Estimates from a network trained on simulations for real and hypothetical materials

Q: What does ML-r2SCAN with HSE06's shift give for melt-quenched amorphous As-S-Se (27 at.% S and 16 at.% Se, balance As) (remark: a learned potential made the glass; this method failed a lab check)?
A: The predicted Tauc gap is 1.5 eV.

Q: What does ML-r2SCAN with HSE06's shift give for melt-quenched amorphous aluminum silicon yttrium oxide (Al₀.₈Si₀.₁₃Y₀.₀₇O₁.₅₆₅) (remark: a learned potential made the glass; this method failed a lab check)?
A: The predicted Tauc gap is 5.9 eV.

Q: What does ML-r2SCAN with HSE06's shift give for melt-quenched amorphous titanium niobium silicon oxide (Nb/(Ti+Nb+Si) = 0.3, Si/(Ti+Nb+Si) = 0.28) (remark: a learned potential made the glass; this method failed a lab check)?
A: The predicted Tauc gap is 4.3 eV.

Task: estimate the ML-r2SCAN with HSE06's shift result for amorphous Ge37Sb10S53 (remark: a learned potential made the glass; this method failed a lab check).
Answer: predicted Tauc gap 1.2 eV

Task: estimate the ML-r2SCAN with HSE06's shift result for melt-quenched amorphous titanium yttrium oxide (Y/(Ti+Y) = 0.48) (remark: a learned potential made the glass; this method failed a lab check).
Answer: predicted Tauc gap 4.4 eV

Task: estimate the ML-r2SCAN with HSE06's shift result for amorphous Si37Y30La22Cu11 oxynitride with 20% N (remark: a learned potential made the glass; this method failed a lab check).
Answer: predicted Tauc gap 4.2 eV

Q: What does ML-r2SCAN with HSE06's shift give for melt-quenched amorphous hafnium aluminum titanium oxide (Al/(Hf+Al+Ti) = 0.39, Ti/(Hf+Al+Ti) = 0.06) (remark: a learned potential made the glass; this method failed a lab check)?
A: The predicted Tauc gap is 4.5 eV.

Q: What does ML-r2SCAN with HSE06's shift give for amorphous P20Se58Te22 (remark: a learned potential made the glass; this method failed a lab check)?
A: The predicted Tauc gap is 1.1 eV.